Machine-learning estimates, not calculations

{"formula": "tetragonal barium peroxide (001)/tetragonal tungsten trioxide (001)", "xc": "ML-predicted r2SCAN+rVV10", "work of separation [J/m²]": 0.41}
{"formula": "Pnnm Pd2B(010) on P4132 Ta3Al2C(100)", "xc": "ML-predicted r2SCAN+rVV10", "work of separation [J/m²]": 3.82}
{"formula": "cubic potassium hexafluorosilicate (111)/orthorhombic iron diphosphide (001)", "xc": "ML-predicted r2SCAN+rVV10", "work of separation [J/m²]": 0.47}
{"formula": "monoclinic arsenic telluride (100)/orthorhombic RuGa₂(010)", "xc": "ML-predicted r2SCAN+rVV10", "work of separation [J/m²]": 1.05}
{"formula": "P-421m BaS3(100) on R-3m BaTiF6(11-20)", "xc": "ML-predicted r2SCAN+rVV10", "work of separation [J/m²]": 0.35}
{"formula": "Cmcm HfSi2(021) on F-43m AlP(110)", "xc": "ML-predicted r2SCAN+rVV10", "remark": "this method failed a lab check: work of separation", "work of separation [J/m²]": 1.19}
{"formula": "tetragonal dicobalt boride (101)/tetragonal copper indium diselenide (110)", "xc": "ML-predicted r2SCAN+rVV10", "remark": "this method failed a lab check: work of separation", "work of separation [J/m²]": 1.73}
{"formula": "film of AgMg(110) on pentamolybdenum trisilicide (101)", "xc": "ML-predicted r2SCAN+rVV10", "remark": "this method has passed no lab check, and failed one on pairs that react", "work of separation [J/m²]": 2.43}
{"formula": "Fm-3m VN(100) on I4/mcm Zr2Ni(211)", "xc": "ML-predicted r2SCAN+rVV10", "work of separation [J/m²]": 3.47}
{"formula": "tetragonal HfSiS(001)/tetragonal titanium aluminide (101)", "xc": "ML-predicted r2SCAN+rVV10", "work of separation [J/m²]": 1.67}
{"formula": "C49 zirconium disilicide (001)/cubic LaZn(110)", "xc": "ML-predicted r2SCAN+rVV10", "work of separation [J/m²]": 2.35}
{"formula": "hexagonal potassium antimonide (101̄0)/rhombohedral Sb₂TeSe₂(0001)", "xc": "ML-predicted r2SCAN+rVV10", "work of separation [J/m²]": 0.33}
{"formula": "hexagonal zinc oxide (101̄0)/rhombohedral RbLaO₂(101̄4)", "xc": "ML-predicted r2SCAN+rVV10", "work of separation [J/m²]": 0.95}
{"formula": "Cmcm TiSi2(010) on P4/mbm RbAlF4(111)", "xc": "ML-predicted r2SCAN+rVV10", "remark": "this method failed a lab check: work of separation", "work of separation [J/m²]": 0.99}
{"formula": "hexagonal vanadium aluminum carbide (101̄0)/tetragonal tungsten monoboride (112)", "xc": "ML-predicted r2SCAN+rVV10", "work of separation [J/m²]": 2.57}
{"formula": "tetragonal TaMoN(001)/orthorhombic Pd₂B(110)", "xc": "ML-predicted r2SCAN+rVV10", "work of separation [J/m²]": 1.89}
{"formula": "tetragonal Mn₃Ga(001)/trigonal tantalum hemicarbide (0001)", "xc": "ML-predicted r2SCAN+rVV10", "work of separation [J/m²]": 4.58}
{"formula": "orthorhombic rubidium trisulfide (110)/orthorhombic potassium triselenide (110)", "xc": "ML-predicted r2SCAN+rVV10", "work of separation [J/m²]": 0.57}
{"formula": "cubic zirconium carbide (100)/monoclinic zirconia(111̄)", "xc": "ML-predicted r2SCAN+rVV10", "remark": "this method failed a lab check: work of separation", "work of separation [J/m²]": 1.32}
{"formula": "rhombohedral gallium oxide (011̄2)/tetragonal Ba₂ZrO₄(110)", "xc": "ML-predicted r2SCAN+rVV10", "work of separation [J/m²]": 1.68}
{"formula": "film of platinum(111) on nickel germanide (011)", "xc": "ML-predicted r2SCAN+rVV10", "remark": "this method has passed no lab check, and failed one on pairs that react", "work of separation [J/m²]": 3.43}
{"formula": "tetragonal Nb₅Ge₃(110)/hexagonal titanium(101̄0)", "xc": "ML-predicted r2SCAN+rVV10", "work of separation [J/m²]": 4.26}
{"formula": "B2 SmRh(100)/cubic gallium nitride (110)", "xc": "ML-predicted r2SCAN+rVV10", "remark": "this method failed a lab check: work of separation", "work of separation [J/m²]": 2.84}
{"formula": "cubic tantalum carbide (100)/tetragonal HfSiS(001)", "xc": "ML-predicted r2SCAN+rVV10", "work of separation [J/m²]": 0.73}